* Ge with an a-Hf0.7B0.3O1.85 overlayer: ML-r²SCAN with hybrid band edges (remark: a learned potential made the glass; this method failed a lab check) electron barrier 3.01 eV
* 4H-SiC with an a-Sr0.9In0.1O1.05 overlayer: ML-r²SCAN with hybrid band edges (remark: a learned potential made the glass; this method failed a lab check) electron barrier -0.91 eV
* monolayer MoS2 with an a-B0.8Ba0.2O1.4 overlayer: ML-r²SCAN with hybrid band edges (remark: a learned potential made the glass; this method failed a lab check) electron barrier 3.45 eV
* amorphous Al0.8Mg0.2O1.4 on Ge: ML-r²SCAN with hybrid band edges (remark: a learned potential made the glass; this method failed a lab check) electron barrier 2.75 eV
* SiGe with an a-Y0.8Ba0.2O1.6 overlayer: ML-r²SCAN with hybrid band edges (remark: a learned potential made the glass; this method failed a lab check) electron barrier 1.89 eV
* 4H-SiC with an a-La0.8B0.2O1.5 overlayer: ML-r²SCAN with hybrid band edges (remark: a learned potential made the glass; this method failed a lab check) electron barrier 0.53 eV
* amorphous Ho0.8Nd0.2O1.7 on GaN: ML-r²SCAN with hybrid band edges (remark: a learned potential made the glass; this method failed a lab check; 4f levels left out) electron barrier 1.43 eV
* Si with an a-Dy2Si2O7 overlayer: ML-r²SCAN with hybrid band edges (remark: a learned potential made the glass; this method failed a lab check; 4f levels left out) electron barrier 2.15 eV
* 4H-SiC with an a-P0.9Sc0.1O2.4 overlayer: ML-r²SCAN with hybrid band edges (remark: a learned potential made the glass; this method failed a lab check) electron barrier 4.65 eV
* monolayer MoSe2 with an a-Ca0.7Nb0.3O1.45 overlayer: ML-r²SCAN with hybrid band edges (remark: a learned potential made the glass; this method failed a lab check) electron barrier 2.60 eV
* monolayer MoTe2 with an a-Be0.9In0.1O1.05 overlayer: ML-r²SCAN with hybrid band edges (remark: a learned potential made the glass; this method failed a lab check) electron barrier 2.10 eV
* Ge with an a-Mg0.6Hf0.4O1.4 overlayer: ML-r²SCAN with hybrid band edges (remark: a learned potential made the glass; this method failed a lab check) electron barrier 2.75 eV
* amorphous Si0.8Hf0.2O1.45N0.36 on GaN: ML-r²SCAN with hybrid band edges (remark: a learned potential made the glass; this method failed a lab check) electron barrier 3.14 eV
* 4H-SiC with an a-Al0.8Er0.2O1.5 overlayer: ML-r²SCAN with hybrid band edges (remark: a learned potential made the glass; this method failed a lab check; 4f levels left out) electron barrier 0.90 eV
* InGaAs2 with an a-Hf0.9Lu0.1O1.95 overlayer: ML-r²SCAN with hybrid band edges (remark: a learned potential made the glass; this method failed a lab check) electron barrier 2.89 eV
* monolayer WSe2 with an a-Si0.8Al0.2O1.9 overlayer: ML-r²SCAN with hybrid band edges (remark: a learned potential made the glass; this method failed a lab check) electron barrier 2.09 eV
* monolayer MoSe2 with an a-Ge0.7Ta0.3O2.15 overlayer: ML-r²SCAN with hybrid band edges (remark: a learned potential made the glass; this method failed a lab check) electron barrier 0.68 eV
* GaN with an a-Y0.7Ba0.3O1.35 overlayer: ML-r²SCAN with hybrid band edges (remark: a learned potential made the glass; this method failed a lab check) electron barrier 1.38 eV
* 4H-SiC with an a-Al0.8B0.2O0.91N0.39 overlayer: ML-r²SCAN with hybrid band edges (remark: a learned potential made the glass; this method failed a lab check) electron barrier 1.05 eV
* monolayer MoSe2 with an a-Y0.6Nb0.4O1.9 overlayer: ML-r²SCAN with hybrid band edges (remark: a learned potential made the glass; this method failed a lab check) electron barrier 1.64 eV
* monolayer WS2 with an a-Er0.5Si0.5O1.27N0.32 overlayer: ML-r²SCAN with hybrid band edges (remark: a learned potential made the glass; this method failed a lab check; 4f levels left out) electron barrier 2.44 eV
* InP with an a-Ge0.5Sm0.5O1.27N0.32 overlayer: ML-r²SCAN with hybrid band edges (remark: a learned potential made the glass; this method failed a lab check; 4f levels left out) electron barrier 1.91 eV
* InP with an a-Be0.8Ca0.2O overlayer: ML-r²SCAN with hybrid band edges (remark: a learned potential made the glass; this method failed a lab check) electron barrier 3.37 eV
* GaN with an a-Nd0.6Zr0.4O1.7 overlayer: ML-r²SCAN with hybrid band edges (remark: a learned potential made the glass; this method failed a lab check; 4f levels left out) electron barrier 1.56 eV